ML-r²SCAN+rVV10 predicts that glassy Si50Se31Ge19 (remark: a learned potential made the glass) has a density of 3.67 g/cm³.

ML-r²SCAN+rVV10 gives glassy Y2O3–ZrO2–TiO2–Lu2O3 (39.6 mol% Y2O3, 43.2 mol% ZrO2, 12.9 mol% TiO2, 4.3 mol% Lu2O3) (remark: a learned potential made the glass) a density of 5.42 g/cm³.

ML-r²SCAN+rVV10 predicts that glassy BaO–Nb2O5–SiO2 (52.1 mol% BaO, 18.3 mol% Nb2O5, 29.6 mol% SiO2) (remark: a learned potential made the glass) has a density of 4.56 g/cm³.

ML-r²SCAN+rVV10 gives glassy SiO2–Al2O3–Y2O3 (76.5 mol% SiO2, 17.9 mol% Al2O3, 5.6 mol% Y2O3) (remark: a learned potential made the glass) a density of 2.69 g/cm³.